Pnma Co2Si(101) on Fm-3m K2Se(110), fit 2 was studied in ML-r2SCAN+rVV10 with HSE06 band edges (remark: this method failed a lab check), where its electron barrier equals 0.42 eV.

Within ML-hybrid DFT (HSE06), strontium difluoride (SrF2) in Pa-3 is found to have an electronic permittivity of 2.18.

Within ML-DFT (r2SCAN), a largely disordered AlHf gate on amorphous HfO2 (remark: a learned potential made the glass; this method failed a lab check) is found to have an effective work function of 3.60 eV.

Within ML-hybrid DFT (HSE06), Al substituting for Pb (AlPb) in barium hexafluoroplumbate(IV) (BaPbF6) in R-3 (remark: further charges may be stable) is found to have a transition level above valence band (0/-1) of 1.95 eV.

Nb3Cs2O5Cl7 in C2/c was studied in ML-hybrid DFT (HSE06), where its estimated band gap equals 3.78 eV.

Within ML-r2SCAN, from the Fermi surface, Cu3P3Pt4 in I4_1/amd is found to have a mean plasma frequency of 3.43 eV.

Ga12Al3GeN16 in I-43m was studied in ML-DFT (r2SCAN), where its resistivity at 300 K equals 23.6 μΩ cm.

Within ML-r2SCAN with HSE06 band edges, the MoN/O-terminated diamond(100) interface (remark: this method failed a lab check) is found to have an electron barrier of 3.17 eV.

Within ML-DFT (r2SCAN), In3Zn2Nb3Dy2 in Cm is found to have a shear modulus of 45.0 GPa.

GaAs/In0.6875Al0.125Ga0.1875As on GaAs(001) was studied in ML-HSE06 + SOC (remark: this method failed a lab check), where its hole barrier from the first layer into the second equals -0.17 eV.

O substituting for As (OAs) in ordered In0.25Ga0.75As in I-42m (growth conditions most conducive to defect formation) was studied in ML-r2SCAN with HSE06 band edges (remark: further charges may be stable), where its formation energy with Fermi level in mid gap equals 2.01 eV.

the AlMg2CuSe4(101) surface in I-42m (from the bulk band edges) was studied in ML-DFT (r2SCAN), where its ionization potential equals 5.41 eV.

monolayer SnO on Ca2N was studied in ML-r2SCAN+rVV10 with HSE06 band edges (remark: this method failed a lab check), where its electron barrier equals 1.60 eV.

Within ML-DFT (r2SCAN), a-SrO-MgO-Ta2O5 (molar ratio 63.1:29.9:7) (remark: a learned potential made the glass) is found to have a static dielectric constant of 13.6.

Within ML-DFT (r2SCAN), ZnAl2C2 in P-3m1 is found to have a mean electron mass of 0.31 electron masses.

Within ML-r2SCAN+rVV10 with HSE06 band edges, monolayer GaSe on Fe(110) (remark: this method failed a lab check) is found to have an electron barrier of 0.85 eV.